LiAc4PtO8 [Cmmm], Mg on Li's site; ML-r2SCAN with HSE06 band edges (remark: further charges may be stable); transition level above valence band (0/-1) 1.94 eV
β-Al1.25In0.5Ga0.25O3/β-(Al0.75Ga0.25)2O3 interface, (010) orientation, at the in-plane lattice constant of β-Al1.5In0.5O3; an ML model of a dielectric-dependent hybrid + spin-orbit coupling (remark: this method failed a lab check); electron barrier from the first layer into the second 1.11 eV
Pm-3m CoAl(110) on I4/mmm Pt2Si(112); ML-r2SCAN+rVV10 (remark: this method failed a lab check); work of separation 3.71 J/m²
PtAu4 [I4/m], (130) facet; ML-r²SCAN; adsorption energy of O by r2SCAN 2.06 eV